Surrogate-model predictions

* θ-Al2O3, Ru interstitial with charge 0: ML-predicted HSE06 migration energy 0.64 eV
* polar orthorhombic HfO2, As on the O site paired with a O vacancy in charge state +1: surrogate r2SCAN long-range migration barrier 2.19 eV